Pt2VGe [Pmma] was studied in ML-r²SCAN, where its ΔE_f equals -0.49 eV atom⁻¹.
Within ML-DD-r2SCANH with spin-orbit coupling, ZrSeO5 [#15] is found to have a predicted band gap of 5.74 eV.
a-Si56H44 (at.%, density 2.001 g/cm³) was studied in ML-r2SCAN+rVV10 (remark: a learned potential made the glass), where its Young modulus equals 67 GPa.
Sb on Sn's site in Ba2Sn3O8 [C2/m] was studied in ML-DD-RSH-CAM (remark: further charges may be stable), where its charge-state transition level (+/0) referenced to the VBM equals 5.42 eV.
Within ML-r2SCAN+rVV10, Cu2WS4 [#121] (remark: without LO-TO splitting) is found to have an ω_max(Γ) of 450 cm^-1.
Bi3GaSe6 [Cmc21] was studied in ML-r2SCAN+rVV10, where its predicted band gap equals 1.19 eV.
Within ML-r2SCAN+rVV10, Pb(111) on CoSi(110) (FeSi structure) (remark: this method failed a lab check) is found to have an ideal work of separation (W_sep) of 1.32 J m⁻².
Rh(111) on MgTiO3(10−14) (ilmenite structure) was studied in ML-r2SCAN+rVV10 with HSE06 band edges, where its Φ_Bn equals 1.54 eV.
Ga2Cu2HgGeTe9 [#2] was studied in ML-HSE06, where its predicted band gap equals 0.80 eV.
Within ML-r2SCAN with HSE06 band edges, O vacancy in Mg5SeO4 [I4/mmm] (remark: further charges may be stable) is found to have a charge-state transition level (+/0) referenced to the VBM of 2.61 eV.
Within ML-r2SCAN on a learned potential's paths, migration of the silver vacancy in Ag [#227] (path: the easiest) is found to have an activation energy for migration of 0.48 eV.
Within ML-r2SCAN+rVV10, a-As19Sb26Se55 (remark: a learned potential made the glass) is found to have a Young modulus of 18.0 GPa.
Within ML-r²SCAN, a (111)-oriented surface of LiSi2N3 [#60] is found to have a surface formation energy of 2.13 J m⁻².
Rh4CuIn3 [#123] was studied in ML-r²SCAN, where its predicted band gap equals 0.00 eV.
a-Si0.83Ta0.17O1.759N0.217 was studied in ML-r²SCAN (remark: a learned potential made the glass), where its formation energy equals -2.65 eV atom⁻¹.
amorphous B66Al34 oxide was studied in ML-r2SCAN+rVV10 (remark: a learned potential made the glass), where its Young modulus equals 56 GPa.